Neural-network predictions (not first-principles results):

With ML-r²SCAN, from the Fermi surface, we obtain for orthorhombic Ta2Ti2CN3 in I212121 a mean plasma frequency of 5.85 eV.

With ML-r²SCAN+rVV10, we obtain for F-43m yttrium platinum antimonide (110) covered by Im-3m sodium (100), coincidence cell 3 (remark: this method failed a lab check) a work of separation of 1.02 J/m².

Calculations on melt-quenched amorphous SiAlOxNy (Si:Al = 67:33, O:N = 67:33) with ML-r2SCAN (remark: a learned potential made the glass) yield a static dielectric constant of 6.77.

Calculations on WNi4 on Si(001), with segregated C with ML-r2SCAN yield an interface energy of -0.13 J/m².

Calculations on orthorhombic CsRbInSb2 in Pnma with ML-r²SCAN+rVV10 yield a bulk modulus of 15.2 GPa.

With ML-r2SCAN, we obtain for calcium dissolved at low concentration in palladium (Pd) a heat of solution from its element of -1.88 eV.

With ML-r²SCAN+rVV10, we obtain for Fm-3m titanium carbide (100) covered by P42/mnm molybdenum dioxide (100) (remark: this method failed a lab check) a work of separation of 1.14 J/m².

With ML-r2SCAN, we obtain for RhPdCu2RuAl3 in P4/nmm a bulk modulus of 190 GPa.

With ML-r2SCAN, we obtain for silicon (100) with a Zr2Rh overlayer, with Sn segregated at the interface an interface energy of -0.26 J/m².

With ML-r²SCAN+rVV10, we obtain for amorphous Y57Ir43 oxide (remark: a learned potential made the glass) a formation energy of -2.85 eV/atom.

Calculations on triclinic C17H14Y4OSe in P-1 with ML-r²SCAN+rVV10 yield a hole mass of 4.5 m_e.

With ML-r2SCAN, we obtain for amorphous alumina with a crystalline Hf3V metal gate (remark: a learned potential made the glass; this method failed a lab check) an effective work function of 3.58 eV.

With ML-r²SCAN+rVV10, we obtain for melt-quenched amorphous As15Ge14Se71 (remark: a learned potential made the glass) a formation energy of -0.08 eV/atom.

Calculations on the (0001) face of hexagonal Al23O7 in P-6m2 with ML-r2SCAN yield a work function of 4.32 eV.

With ML-r2SCAN, we obtain for Ba3ZnGe3 in Imm2 a shear modulus of 23.5 GPa.

With ML-HSE06, we obtain for tetragonal strontium peroxide (SrO2) in I4/mmm an estimated band gap of 4.66 eV.